Please note that all values here are machine-learned estimates of the indicated method's results, not actual calculations or measurements. Some random noise has been added.

Property: segregation energy (energy change on moving the dopant from inside the semiconductor to its most stable interface site); system: the H_i defect at the plane of contact between Ta and Ge(001) (remark: an idealized interface); surrogate r2SCAN value: -1.4 eV.
If surrogate r2SCAN is used for the Pt2Si (ThH2 type)/Si(111) interface with an extra Au atom between lattice sites (remark: an idealized interface), the resulting dopant segregation energy is -1.43 eV.
We report the surrogate r2SCAN segregation energy for the Re/Si(001) interface with one O atom in an interstitial position (remark: an idealized interface) as about -0.52 eV.
The surrogate r2SCAN functional places the interfacial segregation energy for C substituting for Si at the interface of amorphous Ga2O3 on Si3Ge(001) (remark: an idealized interface; a learned potential made the glass) at -1.0 eV.
The interface segregation energy (lowest-energy interface site minus semiconductor bulk site) obtained with surrogate r2SCAN for the V3Ge/Si(110) interface with interstitial Cl (remark: an idealized interface) is about -3.37 eV.
What does surrogate r2SCAN give for the energy of segregation (dopant at the optimal interface site minus dopant in the semiconductor) of B on the Ge sublattice in the interfacial region of PtGe2/Ge(111) (remark: an idealized interface)? -0.1 eV.
With surrogate r2SCAN, the segregation energy (energy change on moving the dopant from inside the semiconductor to its most stable interface site) for the Au_i defect located at the Si(110)/Cd (hcp) boundary (remark: an idealized interface) is -2.9 eV.
The predicted best-site segregation energy (interface minus semiconductor interior) for the S_Si substitutional defect at the plane of contact between amorphous Zr0.9Al0.1O1.95 and Si(001) (remark: an idealized interface; a learned potential made the glass), using surrogate r2SCAN, is about -1.40 eV.
For a single F interstitial at the interface of SiGe(110) with an overlayer of Pt2Si (remark: an idealized interface), the segregation energy (energy change on moving the dopant from inside the semiconductor to its most stable interface site) at the surrogate r2SCAN level of theory is about -0.2 eV.
